Values estimated by a neural network for materials that may not exist:

Crystal & Symmetry & Method & Elastic constant (C33) [GPa] \\
\hline
InNi2Nd & Pmma & ML-DFT-r2SCAN & 128 \\